Machine-learning estimates, not calculations

Calculations on a Ba–Se defect pair (Ba_Al–Se_O) in α-Al2O3 (space group R-3c) with ML-HSE (remark: shallow levels aren't counted) yield a transition level above valence band (0/-1) of 2.82 eV.
With ML-predicted HSE, we obtain for interstitial C next to interstitial Fe in diamond cubic Si (space group Fd-3m) a binding energy (positive if they attract) (Fermi level at mid-gap) of 1.34 eV.
With ML-estimated HSE, we obtain for Pt migration by the interstitial mechanism in GaSb (space group F-43m) (zinc-blende, charge 0) a migration barrier of 0.48 eV.
With ML-predicted HSE, we obtain for a Na–Y defect pair (Na_Si–Y_Si) in hafnon (HfSiO4) (remark: shallow levels aren't counted) a transition level above valence band (-1/-2) of 1.79 eV.
Calculations on Ni migration by the interstitial mechanism in TiO2 (space group I41/amd) (anatase, charge +1) with estimated r²SCAN yield a migration barrier of 0.71 eV.
With ML-estimated HSE, we obtain for a Cd–Si defect pair (Cd_Zr–Si_O) in m-ZrO2 a binding energy (positive if they attract) (Fermi level at mid-gap) of 3.18 eV.
Calculations on Zn on Ga's site next to interstitial O in wurtzite GaN (space group P63mc) with estimated HSE (remark: shallow levels aren't counted) yield a transition level above valence band (+1/0) of 0.27 eV.
Calculations on the Ti–vacancy pair moving on the N sublattice in TaN (space group P-6m2) (WC-type) with ML-estimated r²SCAN yield a migration barrier of 4.69 eV.
With surrogate HSE, we obtain for a Ca–N defect pair (Ca_Cd–N_i) in zinc-blende CdTe a binding energy (positive if they attract) (Ca_Cd(0) + N_i(+1) → Ca_Cd–N_i(+1)) of 0.37 eV.
Calculations on a N–O defect pair (N_Si–O_i) in 4H-SiC with surrogate HSE yield a binding energy (positive if they attract) (N_Si(+1) + O_i(0) → N_Si–O_i(+1)) of 1.4 eV.
With ML-r²SCAN, we obtain for Ca migration by the interstitial mechanism in HfZrO4 (space group Pc) (ordered ferroelectric, charge +2) a migration barrier of 2.11 eV.
With ML-estimated HSE, we obtain for Na on Ga's site next to a vacancy of Ga in zinc-blende GaAs (space group F-43m) (remark: shallow levels aren't counted) a transition level above valence band (-2/-3) of 0.92 eV.